# Properties predicted by machine learning for possibly hypothetical materials

ML-r²SCAN+rVV10 run on FrSbO2 homobilayer (remark: this method failed a lab check) finished: ideal work of separation = 0.308 J m⁻²
ML-r²SCAN run on amorphous Al61B39 oxynitride with 24% N (remark: a learned potential made the glass) finished: static dielectric constant ε_0 = 7.26
ML-r²SCAN with HSE06 band edges run on HfTiO4 [P-1], interstitial H atom (remark: further charges may be stable) finished: (0/1+) thermodynamic transition level above the valence band edge = 3.92 eV
ML-DD-RSH-CAM run on Y3GaO6 [R-3], vacant O site (remark: further charges may be stable) finished: (0/1+) thermodynamic transition level above the valence band edge = 4.80 eV
ML-r²SCAN+rVV10 with HSE06 band edges run on InSiTe3 [P-31m], F replacing Te, at the allowed chemical potentials that minimize its formation energy (remark: further charges may be stable) finished: defect formation energy with E_F halfway between the VBM and CBM = 0.90 eV
ML-DD-r²SCANH with spin-orbit coupling run on BaGa4O7 [Pnma] finished: estimated electronic band gap = 6.25 eV
ML-r²SCAN run on K2Y2B2TeO10 [P21/c] finished: K_0 = 96 GPa
ML-r²SCAN+rVV10 with HSE06 band edges run on film of trigonal MgBr2(0001) on chalcopyrite CuBS2(101) finished: valence-band offset (MgBr2 minus CuBS2) = -2.78 eV